Crystal & Space group & Functional & Direct absorption at 589 nm [per μm] \\
\hline
CuCrP2Se6 & C2 & ML-r²SCAN+rVV10 shifted to the HSE06 gap & 17.0 \\
BaAl2SeS3 & P-1 & ML-r²SCAN shifted to the HSE06 gap + spin-orbit coupling & 0.0 \\